These calculated values have been blurred a little, so none is exact

We ran approximate HSE06 on Zn at a Ga site next to Zn in place of one Ga atom in crystalline InGaZnO4, with Ga and Zn ordered in rows and found that its binding energy (positive if they attract) (between neutral defects) is 0.21 eV.
We ran approximate HSE06 on a nearest-neighbor pair of a F interstitial and interstitial F in alpha-quartz SiO2 (P3221) (remark: the host may rearrange around F_i–F_i(0); F_i can rearrange into a lower defect) and found that its charge-neutral pair binding energy is 1.59 eV.